- Al₈Ir₂Cr [#12]: ML-DFT-r2SCAN resistivity times mean free path along best axis 21.5 ×10⁻¹⁶ Ω m²
- GaMg₈YCa [#12]: ML-DFT-r2SCAN resistivity times mean free path along best axis 15.4 ×10⁻¹⁶ Ω m²
- InPt₅Hf [#123]: ML-DFT-r2SCAN resistivity times mean free path along best axis 17.1 ×10⁻¹⁶ Ω m²
- Pt₂RhCoLa₆ [#146]: ML-DFT-r2SCAN resistivity times mean free path along best axis 28.4 ×10⁻¹⁶ Ω m²
- MnPdZn2 [I4/mmm]: ML-DFT-r2SCAN resistivity times mean free path along best axis 10.9 ×10⁻¹⁶ Ω m²
- Al₁₂Zn₉Sb₄Rh₃ [#38]: ML-DFT-r2SCAN resistivity times mean free path along best axis 20.0 ×10⁻¹⁶ Ω m²
- LaPd6Sn [P4/mmm]: ML-DFT-r2SCAN resistivity times mean free path along best axis 24.2 ×10⁻¹⁶ Ω m²
- Fe₁₀YGe₂ [#139]: ML-DFT-r2SCAN resistivity times mean free path along best axis 15.4 ×10⁻¹⁶ Ω m²
- InTiRh₂ [#139]: ML-DFT-r2SCAN resistivity times mean free path along best axis 6.13 ×10⁻¹⁶ Ω m²
- BiSc₃Zr₁₁Sb₆ [#12]: ML-DFT-r2SCAN resistivity times mean free path along best axis 20.0 ×10⁻¹⁶ Ω m²
- Ga₃Rh₄Y₂Ge [#115]: ML-DFT-r2SCAN resistivity times mean free path along best axis 12.2 ×10⁻¹⁶ Ω m²
- Ga₆Ge₃S [#11]: ML-DFT-r2SCAN resistivity times mean free path along best axis 32.2 ×10⁻¹⁶ Ω m²